{"formula": "Cs4Zr5O12", "sg": "P1", "case": "(1-10) face", "xc": "ML-r2SCAN+rVV10", "surface energy per unit area [J/m^2]": 0.63}